Estimates, from a fitted model

Recall that the ML-estimated incompressibility of CInTi3 is 159 gigapascals.
Assume the ML-estimated bulk modulus of Er0.15Tm0.85FeO3 is 176 GPa.
Inset: Sr2O0.08N0.92; ML-estimated incompressibility = 34.8 GPa.
% Ru3Sb6.05Te0.95: ML-estimated bulk modulus = 105 GPa
Ga2W shows an ML-estimated bulk modulus of around 171 GPa.